At the ML-r2SCAN+rVV10 with HSE06 band edges level, Cr (110) bonded to Mg-ended KMgF3 (001) shows an electron barrier of 3.9 eV.

At the ML-r2SCAN+rVV10 with HSE06 band edges level, Ru (0001) bonded to AlF3 (11−20) shows an electron barrier of 2.3 eV.